Learned estimates of DFT results for real and hypothetical materials.

With ML-HSE06 hybrid DFT, we obtain for a-Si0.75Ta0.25OxNy (N/(N+O) = 0.14) (remark: a learned potential made the glass) a predicted E_gap (incl. tail states) of 3.8 eV.
With ML-r2SCAN meta-GGA, we obtain for amorphous Si55Al23Y22 oxide (remark: a learned potential made the glass) a predicted E_gap (incl. tail states) of 4.7 eV.